Estimated by a model fitted to DFT

* Pd(111)/N-terminated Ta2N(−12−11): surrogate r2SCAN+rVV10 (remark: this method has passed no lab check, and failed one on pairs that react) ideal work of separation 3.92 J/m^2
* C2/m Hf2Te(001) on I4/mmm WSi2(001): surrogate r2SCAN+rVV10 ideal work of separation 1.81 J/m^2
* cubic PdGa(110)/monoclinic ZnWO4(010): surrogate r2SCAN+rVV10 (remark: this method failed a lab check: work of separation) ideal work of separation 0.78 J/m^2
* cubic Na(110)/rhombohedral CrGeTe3(0001): surrogate r2SCAN+rVV10 (remark: this method failed a lab check: work of separation) ideal work of separation 0.69 J/m^2
* Pm-3m Ti3AlN(110) on Pnma Cr3C2(100): surrogate r2SCAN+rVV10 ideal work of separation 4.91 J/m^2
* cubic Li(110)/tetragonal Mo5Ge3(110): surrogate r2SCAN+rVV10 ideal work of separation 2.27 J/m^2
* I4/mmm Y2BiO2(101) on R-3m KErS2(0001): surrogate r2SCAN+rVV10 (remark: this method failed a lab check: work of separation) ideal work of separation 0.95 J/m^2
* cubic HfMo2(111)/cubic Cu(110): surrogate r2SCAN+rVV10 ideal work of separation 3.88 J/m^2
* cubic Pt(111)/orthorhombic PtGe(101): surrogate r2SCAN+rVV10 ideal work of separation 3.45 J/m^2
* Fd-3m Lu2Sn2O7(110) on P2/c InNbO4(110): surrogate r2SCAN+rVV10 ideal work of separation 1.64 J/m^2
* orthorhombic Cu2GeTe3(101)/cubic K(111): surrogate r2SCAN+rVV10 ideal work of separation 1.03 J/m^2
* orthorhombic NiB(111)/cubic MgAg(100): surrogate r2SCAN+rVV10 ideal work of separation 2.46 J/m^2
* P-3m1 ZrS2(0001) on Fm-3m Mg2Sn(110): surrogate r2SCAN+rVV10 ideal work of separation 0.57 J/m^2
* hexagonal RhTe(10-11)/hexagonal WSe2(0001): surrogate r2SCAN+rVV10 (remark: this method failed a lab check: work of separation) ideal work of separation 0.65 J/m^2
* Sb(0001)/MoB(110): surrogate r2SCAN+rVV10 (remark: this method has passed no lab check, and failed one on pairs that react) ideal work of separation 1.26 J/m^2
* cubic V(100)/hexagonal AuSn(10-10): surrogate r2SCAN+rVV10 ideal work of separation 3.18 J/m^2
* cubic TaIr3(100)/tetragonal BaTiO3(100): surrogate r2SCAN+rVV10 (remark: this method failed a lab check: work of separation) ideal work of separation 3.8 J/m^2
* Fd-3m YIr2(100) on P-3m1 CaI2(0001): surrogate r2SCAN+rVV10 (remark: this method failed a lab check: work of separation) ideal work of separation 0.55 J/m^2
* cubic Co2FeAl(111)/trigonal CaMg2Bi2(0001): surrogate r2SCAN+rVV10 (remark: this method failed a lab check: work of separation) ideal work of separation 2.23 J/m^2
* NiAl(110)/LiTaO3(10−10): surrogate r2SCAN+rVV10 (remark: this method failed a lab check: a work of adhesion's change between two substrates) ideal work of separation 1.02 J/m^2
* tetragonal InBi(001)/cubic ZrRu(100): surrogate r2SCAN+rVV10 ideal work of separation 2.95 J/m^2
* trigonal Ag2F(01-11)/cubic LuRh2(110): surrogate r2SCAN+rVV10 ideal work of separation 2.89 J/m^2
* orthorhombic YSi(111)/orthorhombic Ca3AsN(100): surrogate r2SCAN+rVV10 (remark: this method failed a lab check: work of separation) ideal work of separation 0.91 J/m^2
* cubic TiW(110) [bcc (110)]/trigonal PbSb2O6(10-11): surrogate r2SCAN+rVV10 (remark: this method failed a lab check: work of separation) ideal work of separation 3.66 J/m^2